Estimated by a model fitted to DFT

estimated r2SCAN+rVV10 gives AgGaTe₂(101)/Ba₂ZnO₃(001) a W_sep of 0.94 J/m2.